| Crystal | Space group | Functional | Result |
|---|---|---|---|
| orthorhombic Tm₅PtBi₂ | Pnma, orthorhombic | ML-r2SCAN+rVV10 | shear modulus 36.5 GPa |
| CdZnTe₂(100) [zincblende (110)] on RbLaSe₂(10-14) | - | ML-r2SCAN+rVV10 with HSE06 band edges | valence offset (film less substrate) 0.80 eV |
| monoclinic LiSbS₁₆F₆ | C2/c, monoclinic | ML-r2SCAN+rVV10 | bulk modulus 14.3 GPa |
| rhombohedral MgZn₂Cr₃O₈ | R-3m, rhombohedral | ML-HSE | predicted band gap 0.00 eV |